To the reader: each result here is what a machine-learned model estimates the named functional would give, not a calculation or measurement. Some random noise has been added.

According to estimated HSE06 hybrid DFT, the binding energy E_b for neutral pair from neutral constituents (positive if bound) for Sr on Ti's site next to Te on O's site in anatase TiO2 (I41/amd) equals 1.9 eV.
Property: association energy for neutral pair from neutral constituents (positive = bound); system: a zinc substitutional on gallium complexed with scandium in an interstitial position in CuAu-I ordered In0.5Ga0.5As (ordered mixed crystal); estimated HSE06 hybrid DFT value: about 1.4 eV.
In this work, the pairing energy for neutral pair from neutral constituents (isolated defects minus complex) for the fluorine–aluminum complex (F_i–Al_Ge) in germanium at the estimated HSE06 hybrid DFT level is 1.57 eV.
As for one Cl atom in an interstitial position at the junction of Gd and Si(100) (remark: an idealized interface), the segregation energy per atom (most stable interface position minus a position inside the semiconductor) with estimated r2SCAN meta-GGA comes out at -6.1 eV.
The estimated HSE06 hybrid DFT value of the interstitial binding energy (relative to the existing neutral cluster and a distant neutral interstitial, positive if bound) for elemental silicon-I containing the Al_i defect attached to a vacancy whose nearest neighbours include one Te is about 4.8 eV.
Turning to a nickel–lithium defect pair (Niᵢ–Li_Si) in diamond cubic Si, the estimated HSE06 hybrid DFT binding energy (positive if they attract) (between neutral defects) amounts to about 2.5 eV.
The minimum segregation energy (interface minus semiconductor interior, at the most favourable site) that estimated r2SCAN meta-GGA assigns to an interstitial Ti atom located at the Si(110)/Ir (fcc) boundary (remark: an idealized interface) is -1.86 eV.
The estimated r2SCAN meta-GGA value of the segregation energy (best interface site versus semiconductor bulk, negative values favour pile-up) for interstitial Cl at the plane of contact between BaSi and Si(100) (remark: an idealized interface) is -4.3 eV.
Entry for diamond-cubic Ge (Fd-3m) containing Ta at an interstitial site attached to a cluster of four C substituted next to a vacancy: estimated HSE06 hybrid DFT neutral-interstitial binding energy = about 5.83 eV.
The estimated HSE06 hybrid DFT value of the total complex binding energy (summed formation energies of the neutral constituents minus that of the neutral cluster) for a vacant site bordered by two In and two Sb in substitutional positions in diamond cubic Si (Fd$\bar{3}$m) is 6.58 eV.
